Estimates for ideal, clean interfaces

- TiC (100)/LiAlSi (100): ML-estimated r2SCAN+rVV10 (remark: this method failed a lab check: work of separation) W_sep 2.33 J m⁻²
- V (111)/rock-salt NbN (100): ML-estimated r2SCAN+rVV10 W_sep 4.26 J m⁻²